PtPb4 on CdTe(110) by ML-r2SCAN -> interfacial energy 0.40 J m-2
monolayer SnO on CoSi2(110) by ML-r²SCAN+rVV10 with HSE06 band edges (remark: this method failed a lab check) -> ΦBn 1.59 eV
BaSr3Ti4O12 (P4/mmm), Ba migration by the vacancy mechanism, charge: 2, path: the easiest by ML-r²SCAN on a learned potential's paths -> diffusion barrier 4.79 eV
ZnHgSb2As2O12 (P-31m) by ML-r²SCAN, averaged at 300 K, over all directions -> mean hole effective mass mh* 2.33 m_0